# Machine-learning estimates for possibly hypothetical materials (not first-principles results)

Crystal  Theory  Remark  Valence band offset E_v(first layer) − E_v(second layer) [eV]
Sr0.5Ca0.5ZrO3/SrZrO3 interface on a (001) KNbO3 substrate  an ML model of a dielectric-dependent hybrid with spin–orbit coupling  this method failed a lab check  -0.01